Wherever a method is named below, the value is a machine-learned estimate of what it would give, not a calculation or measurement. Some random noise has been added.

With estimated HSE, the pair binding energy (neutral pair from neutral constituents, positive = bound) for the Cl_Ge–Mn_i complex in α-germanium is about 2.3 eV.
Next is the Hf_i defect at the buried interface of TiOs-covered Si (111) (remark: an idealized interface), where estimated r²SCAN puts the bulk-to-interface transfer energy (dopant energy at the best interface site minus that in the semiconductor) at about -3.05 eV.
In this work, the pair binding energy (positive if bound) for neutral defects for the Bi-Cl pair (Bi_Ga–Cl_O) in beta-Ga2O3 (C2/m) at the estimated HSE level is 0.0 eV.
The binding energy (isolated defects minus complex) for neutral pair from neutral constituents that estimated HSE assigns to a F substitutional paired with a Mo substitutional (F_Ge–Mo_Ge) in diamond-cubic germanium is 2.1 eV.
